Estimates, from a fitted model

# ML-estimated band-gap energy [eV]; ML-estimated bulk modulus K [GPa]
MgP2Ge 2.08, 71
SmGaO3 4.94, 185
MoS0.7O1.3 1.87, 118
Ta2BaSb2O9 3.59, 95
CaYRbTe3 2.34, 26.2
YbNi2S4 0.63, 92
NaTaTl2O4 3.02, 43.3
Ca2VRhO6 (calcium vanadium rhodium oxide) 1.34, 163
Tl0.5225Cu1.5675Hg1.06Sn0.95Se4 [I-4] 0.70, 47.0
KAg2BiSe3 (potassium silver bismuth selenide) 1.02, 29.8
HfSe1.9S0.1 1.20, 36.3
RbPbCO3F 4.30, 37.1
Ag3SBr0.82I0.18 1.08, 44.3
CoRbB3O6 3.60, 57
Rb2TeS3 2.26, 14.4
MgFe2ZnSe4 (magnesium iron zinc selenide) 1.76, 54
Sr4CaCo6.33S7O4 1.19, 63
Ba0.6Sr1.4YTaO6 4.67, 143
Mg0.76Hg0.24Te (magnesium mercury telluride) 1.86, 38.2
RbAlTe2 (rubidium aluminum telluride) 2.61, 16.4
Nd1.49La0.51Zr2O7 (neodymium lanthanum zirconium oxide) 4.87, 164
K0.94Rb0.06IO3 [R3c] 3.88, 23.4
KInSn2Te6 (potassium indium tin telluride) 1.07, 17.8
NaCeP2S6 2.37, 32.7
MgSn0.5Ge0.5As2 1.27, 60
Ba3Sn1.33Sm1.67Se8 1.98, 42.4
Na3Sm0.94Ag0.06P2O8 5.81, 69
Cs2HgS2Li4O2 2.90, 34.6
SbS3 1.87, 18.0
Cu5Ge4H2O14 [Pbca] 3.11, 67
KLi5S3 4.03, 35.3
Sn2.95Ge0.05N4 1.75, 171